ML-r2SCAN, from the Fermi surface predicts that ZrPdAs (Pnma) has an average unscreened plasma frequency of 2.48 eV.
ML-r2SCAN+rVV10 predicts that P63/mmc Li3P(10-10) on P42/mnm MnO2(100) (remark: this method failed a lab check) has an interface separation energy of 1.75 J/m2.
ML-r2SCAN meta-GGA gives the α-FeSi2–Ga2AsSb(110) interface an interfacial energy γ of 1.64 J/m2.
ML-r2SCAN+U gives YP(BO3)2 (R-3) (temperature: 300 K) an isotopically pure lattice thermal conductivity of 6.2 W/mK.
ML-r2SCAN+rVV10 predicts that amorphous zirconium lanthanum silicon barium oxide (La/(Zr+La+Si+Ba) = 0.26, Si/(Zr+La+Si+Ba) = 0.18, Ba/(Zr+La+Si+Ba) = 0.13) (remark: a learned potential made the glass) has a mass per unit volume of 5.17 g/cc.
ML-HSE06 hybrid DFT predicts that Ba9Ga8C48 (P-6m2) has a predicted bandgap of 0.00 eV.
ML-r2SCAN meta-GGA predicts that the Al–B exchange defect in BaRu2Al2B (P4/mmm) (charge: 0) has a defect formation energy E_form of a closely spaced antisite pair of 2.52 eV.
ML-HSE06 with spin–orbit coupling gives the In0.125Al0.3125Ga0.5625N/InAlN (In content 6.25%) heterojunction (substrate: AlN(0001)) (remark: this method failed a lab check) a conduction band lineup (In0.0625Al0.9375N measured from In0.125Al0.3125Ga0.5625N) of 1.07 eV.
ML-r2SCAN with hybrid band edges gives amorphous ZnO on Ge (remark: a learned potential made the glass; this method failed a lab check) a conduction band offset (CBO, ZnO minus Ge) of 0.04 eV.
ML-r2SCAN+rVV10 on a learned potential's paths predicts that V_Tb migration in TbAuAl (P6_3/mmc) (path: the easiest) has a migration barrier of 1.66 eV.
an ML model of the study of adsorption in HSE06+D4 (starting from r2SCAN's structures) predicts that BaCuGe(001) surface (Pnma) has an E_ads of CO (HSE06+D4) of -0.99 eV.
ML-r2SCAN meta-GGA predicts that the (11-20) surface of NiZnO2 (P3m1) (from the bulk band edges) has a valence band maximum below the vacuum level of 5.44 eV.
ML-r2SCAN meta-GGA predicts that a stack with Tb oxide between amorphous SiO2 and amorphous HfO2 at a coverage of 10.9×10¹⁴ cations/cm² (remark: a learned potential made the glass; this method failed a lab check; the HfO2 is largely crystalline) has a threshold voltage shift of -0.410 V.
ML-r2SCAN+rVV10 gives amorphous S-Sb-Ge (26 at.% Sb and 16 at.% Ge, balance S) (remark: a learned potential made the glass) a Young's modulus of elasticity of 19.8 GPa.
ML-r2SCAN+rVV10 predicts that hexagonal cadmium sulfide (11-20) on calcium dialuminate (100), lattice match 2 (remark: this method failed a lab check) has an interface separation energy of 0.58 J/m2.
an ML model of the study of adsorption in HSE06 (starting from r2SCAN's structures) gives Rh2SnSb2(0001) surface (P6_3/mmc) an adsorption energy E_ads of C at the HSE06 level of 4.17 eV.
ML-r2SCAN with HSE06 band edges gives an O self-interstitial (O_i) in La3Y2Ga5O15 (R-3) (in the growth regime where the defect forms most readily) (remark: further charges may be stable) a formation energy ΔE_f with the Fermi level at the center of the bandgap of 1.49 eV.
an ML model of a dielectric-dependent hybrid with spin–orbit coupling predicts that K0.5Ag0.5TaO3/La0.5Y0.5ScO3 on PbTiO3(001) (remark: this method failed a lab check) has a conduction band lineup (La0.5Y0.5ScO3 measured from K0.5Ag0.5TaO3) of 2.61 eV.
ML-r2SCAN+rVV10 predicts that amorphous Zr oxynitride with 74% N (remark: a learned potential made the glass) has a Young's modulus of elasticity of 154 GPa.
ML-r2SCAN+rVV10 with HSE06 band edges gives I replacing O (I_O) in SnHVO4 (P2_1/c) (remark: further charges may be stable) a (0/+1) CTL above the VBM of 1.85 eV.
ML-HSE06 with spin-orbit coupling where it matters, over all directions predicts that ThCdAsN (R-3m) has an average electron effective mass of 0.39 m₀.
ML-HSEsol gives CaSn3S4 (Pm) a predicted bandgap of 0.85 eV.
ML-r2SCAN meta-GGA gives Cu3NbS4 (P-43m) a κ_L (avg., isotopically pure, 300 K, r2SCAN-BTE) of 4.9 W/mK.
ML-r2SCAN with HSE06 band edges predicts that Hf5Ge3 on AlGaAs2(110) (remark: this method failed a lab check) has an E_c − E_F at the interface of 0.73 eV.
ML-r2SCAN+U gives Ge2H13C14NO (P-1) a formation enthalpy of -0.06 eV per atom.
ML-r2SCAN+rVV10 predicts that ZrMo2O8 (C2/c) has a predicted bandgap of 3.25 eV.
ML-r2SCAN, from the Fermi surface predicts that YFeSi3 (I4mm) has an average unscreened plasma frequency of 3.58 eV.
ML-HSE06 hybrid DFT gives Cl replacing O (Cl_O) in Ga3AlO6 (P-1) (remark: further charges may be stable) a (0/+1) CTL above the VBM of 4.64 eV.
ML-r2SCAN meta-GGA gives CaNiPd2 (P4/mmm) a shear modulus G of 38.6 GPa.
an ML model of a dielectric-dependent hybrid with spin–orbit coupling gives the potassium metaantimonate/barium titanate heterojunction (substrate: AgTaO3(001)) (remark: this method failed a lab check) a conduction band lineup (BaTiO3 measured from KSbO3) of 2.49 eV.
ML-HSE06 with spin–orbit coupling gives the InGaAs (In content 12.5%)/GaAsP (P content 50%) heterojunction (substrate: GaAs(001)) (remark: this method failed a lab check) a conduction band lineup (GaAs0.5P0.5 measured from In0.125Ga0.875As) of 0.42 eV.
an ML model of a dielectric-dependent hybrid with spin–orbit coupling gives the LaGa0.75Sc0.25O3/K0.5Ag0.5Nb0.75Sb0.25O3 heterojunction (substrate: Ba0.5Pb0.5Hf0.25Sn0.75O3(001)) (remark: this method failed a lab check) a conduction band lineup (K0.5Ag0.5Nb0.75Sb0.25O3 measured from LaGa0.75Sc0.25O3) of -3.11 eV.